Ga$_{0.97}$Mg$_{0.03}$O$_{1.01}$N$_{0.32}$ glass was studied in an ML model of a learned potential, where its density equals 4.35 g/cm³.
As$_{17}$Se$_{83}$ glass (at.%) was studied in an ML model of a learned potential, where its density equals 4.15 g/cm³.
Ga$_{2}$O$_{3}$–Sc$_{2}$O$_{3}$–SrO glass (62.5 mol% Ga$_{2}$O$_{3}$, 16.1 mol% Sc$_{2}$O$_{3}$, 21.4 mol% SrO) was studied in an ML model of a learned potential, where its density equals 4.21 g/cm³.
Ga$_{59}$Sc$_{14}$Ge$_{15}$Se$_{12}$ glass (at.%) was studied in an ML model of a learned potential, where its density equals 4.57 g/cm³.
Within an ML model of a learned potential, Si$_{0.48}$Al$_{0.44}$Ti$_{0.08}$O$_{1.04}$N$_{0.49}$ glass is found to have a density of 2.82 g/cm³.
Within an ML model of a learned potential, amorphous Ge7Si10Se83 is found to have a density of 3.73 g/cm³.
Within an ML model of a learned potential, Si$_{0.64}$Al$_{0.28}$Ti$_{0.08}$O$_{1.33}$N$_{0.35}$ glass is found to have a density of 2.62 g/cm³.
Within an ML model of a learned potential, SiO$_{2}$–Y$_{2}$O$_{3}$–La$_{2}$O$_{3}$ glass (68.4 mol% SiO$_{2}$, 28.3 mol% Y$_{2}$O$_{3}$, 3.3 mol% La$_{2}$O$_{3}$) is found to have a density of 3.85 g/cm³.
amorphous Se82Sr11Sc7 oxide was studied in an ML model of a learned potential, where its density equals 3.77 g/cm³.
Within an ML model of a learned potential, amorphous Si51Pt29Ta17Ti3 oxynitride with 28% N is found to have a density of 4.49 g/cm³.
amorphous Si52Sc20Al20Y8 oxynitride with 26% N was studied in an ML model of a learned potential, where its density equals 3.12 g/cm³.
Ge$_{19}$Si$_{8}$Sb$_{15}$Se$_{58}$ glass (at.%) was studied in an ML model of a learned potential, where its density equals 4.42 g/cm³.
Within an ML model of a learned potential, amorphous Sb55Al28Y17 oxide is found to have a density of 4.39 g/cm³.
amorphous Si62La19Sc19 oxide was studied in an ML model of a learned potential, where its density equals 3.36 g/cm³.
Y$_{2}$O$_{3}$–SiO$_{2}$–MgO glass (30.7 mol% Y$_{2}$O$_{3}$, 44.4 mol% SiO$_{2}$, 24.8 mol% MgO) was studied in an ML model of a learned potential, where its density equals 4.01 g/cm³.
Al$_{15}$As$_{35}$Se$_{50}$ glass (at.%) was studied in an ML model of a learned potential, where its density equals 4.16 g/cm³.
Within an ML model of a learned potential, Al$_{2}$O$_{3}$–SiO$_{2}$–SrO glass (37.9 mol% Al$_{2}$O$_{3}$, 56.6 mol% SiO$_{2}$, 5.5 mol% SrO) is found to have a density of 2.64 g/cm³.
Within an ML model of a learned potential, Ge$_{19}$Si$_{21}$Te$_{20}$Se$_{40}$ glass (at.%) is found to have a density of 3.97 g/cm³.
Within an ML model of a learned potential, Ge$_{8}$Sb$_{11}$Te$_{3}$Se$_{78}$ glass (at.%) is found to have a density of 4.47 g/cm³.
Within an ML model of a learned potential, amorphous Si58Sc42 oxide is found to have a density of 2.80 g/cm³.
Ge$_{22}$Se$_{78}$ glass (at.%) was studied in an ML model of a learned potential, where its density equals 3.93 g/cm³.
Within an ML model of a learned potential, amorphous Si46Sr30Ti24 oxide is found to have a density of 3.41 g/cm³.
Within an ML model of a learned potential, Ga$_{51}$Sb$_{6}$S$_{43}$ glass (at.%) is found to have a density of 3.95 g/cm³.
Within an ML model of a learned potential, amorphous Si52Al40Y8 oxynitride with 10% N is found to have a density of 2.80 g/cm³.
Al$_{2}$O$_{3}$–SrO–SiO$_{2}$ glass (52.7 mol% Al$_{2}$O$_{3}$, 33.6 mol% SrO, 13.7 mol% SiO$_{2}$) was studied in an ML model of a learned potential, where its density equals 3.21 g/cm³.
Within an ML model of a learned potential, Ga$_{11}$Ge$_{17}$Sb$_{8}$Se$_{64}$ glass (at.%) is found to have a density of 4.43 g/cm³.
Within an ML model of a learned potential, SiO$_{2}$–MgO–TiO$_{2}$ glass (51 mol% SiO$_{2}$, 41 mol% MgO, 8 mol% TiO$_{2}$) is found to have a density of 2.61 g/cm³.
Si$_{29}$Sb$_{31}$S$_{40}$ glass (at.%) was studied in an ML model of a learned potential, where its density equals 3.21 g/cm³.
Ge$_{13}$Si$_{10}$As$_{19}$Te$_{58}$ glass (at.%) was studied in an ML model of a learned potential, where its density equals 4.95 g/cm³.
Within an ML model of a learned potential, Ga$_{4}$Ge$_{18}$As$_{20}$S$_{58}$ glass (at.%) is found to have a density of 2.97 g/cm³.
Within an ML model of a learned potential, Sr$_{0.49}$Ta$_{0.29}$Si$_{0.22}$O$_{1.14}$N$_{0.34}$ glass is found to have a density of 5.19 g/cm³.
Within an ML model of a learned potential, Si$_{22}$As$_{20}$Se$_{58}$ glass (at.%) is found to have a density of 3.43 g/cm³.